Provenance: each value below was estimated by a machine-learned model emulating the named method, and none was calculated or measured. Some random noise has been added.

The estimated HSE06 hybrid DFT functional places the binding energy (positive if they attract) (between neutral defects) for Se replacing Ge neighboring Al replacing Ge in zinc-blende SiGe (F-43m, chemically ordered alloy) at 1.16 eV.
Checked the estimated HSE06 hybrid DFT interstitial detachment energy (cost of moving the added interstitial far from the cluster, all species neutral) for the Sn4V complex in diamond cubic Si (Fd-3m) after capturing Pt at an interstitial site and got about 1.35 eV.
We report the estimated HSE06 hybrid DFT pair binding energy (neutral defects, > 0 is attractive) for a complex of Pt substituting for Ge and the Cr interstitial in zinc-blende SiGe (ordered arrangement of the alloy atoms) as 1.7 eV.
The estimated HSE06 hybrid DFT value of the vacancy-dopant cluster binding energy (amount by which the neutral cluster lies below all its isolated neutral parts) for the vacancy-centred TeSn2V cluster in diamond cubic silicon is 4.57 eV.
Estimated HSE06 hybrid DFT predicts the overall binding energy for a cluster of one As and two Sb substituted next to a vacancy in diamond-cubic Ge (Fd-3m) (remark: all defects neutral) to be 4.7 eV.
Method: estimated HSE06 hybrid DFT; property: stepwise interstitial binding energy; structure: the Ru_i defect held at a vacancy with three In on neighbouring lattice sites in Si-I (remark: all defects neutral); value: 1.81 eV.
If you need the total complex binding energy (summed formation energies of the neutral constituents minus that of the neutral cluster) for a monovacancy with four Si substituted in its first shell in Ge, estimated HSE06 hybrid DFT gives about 0.2 eV.
The estimated HSE06 hybrid DFT functional places the pairing energy for neutral defects (energy cost of separating the pair) for vanadium on Si's site next to interstitial W in zinc-blende SiGe (F-43m, an ordered alloy) at about 2.1 eV.
Here the total binding energy for a monovacancy with two B and two Se substituted in its first shell in diamond-cubic Ge (remark: all defects neutral) is given by estimated HSE06 hybrid DFT as about 4.7 eV.
At the estimated HSE06 hybrid DFT level, the complex binding energy for neutral defects (positive = bound) for interstitial B next to interstitial Sc in zinc-blende SiGe (F-43m, an ordered alloy) is 1.99 eV.
As for the $\mathrm{Ru_{Si}}$–$\mathrm{Ni_{i}}$ pair in zinc-blende SiGe (an ordered alloy), the complex binding energy for neutral defects (positive means attraction) with estimated HSE06 hybrid DFT comes out at 1.6 eV.
Estimated HSE06 hybrid DFT incremental interstitial binding energy for a single Al interstitial added to a dopant-vacancy complex of composition Sb4V in α-germanium (remark: all defects neutral): 2.76 eV.
According to estimated HSE06 hybrid DFT, the incremental binding energy (separate cluster and interstitial minus the combined complex, all neutral) for a complex of one vacancy and three Bi on adjoining lattice sites in diamond cubic Si (No. 227) with interstitial Ta attached equals 1.1 eV.
According to estimated HSE06 hybrid DFT, the interstitial binding energy (relative to the existing neutral cluster and a distant neutral interstitial, positive if bound) for a vacancy decorated with one Be on adjacent substitutional sites in diamond cubic Si with an interstitial N atom attached equals 4.80 eV.
Note that the estimated HSE06 hybrid DFT binding energy (positive if they attract) (between neutral defects) for hafnium at a substitutional site adjacent to the nitrogen interstitial (Hf_Ge–N_i) in Ge is about 2.2 eV.
In the case of a silver–aluminum defect pair (Ag_i–Al_i) in α-Ge, the complex binding energy for neutral defects (positive if bound) from estimated HSE06 hybrid DFT is 0.88 eV.
